Machine-learning estimates, not calculations

compound  case  functional  remark  transition level above valence band (-1/-3) [eV]
α-Al2O3  In_Al-Si_Al complex  estimated HSE06  shallow levels aren't counted  7.62